Output of a DFT surrogate:

1. YBa2O4 (I41/a): ML-HSE predicted band gap 0.10 eV
2. CaLaAlO4 (P212121): ML-DD-r2SCANH with spin-orbit coupling predicted band gap 7.26 eV
3. HoMgH5Pt (P4/mmm): ML-HSE (remark: 4f levels left out) predicted band gap 0.00 eV
4. C18H30N4O8S2 (P-1): ML-HSE predicted band gap 4.24 eV
5. lithium scandium tungstate (P2/c): ML-HSE predicted band gap 5.00 eV
6. SrP3 (C2/m): ML-HSE predicted band gap 0.70 eV
7. CsSnAt3 (Pm-3m): ML-HSE predicted band gap 0.47 eV
8. Sc2Ge4O11 (C2/c): an ML model of an optimally tuned hybrid predicted band gap 6.89 eV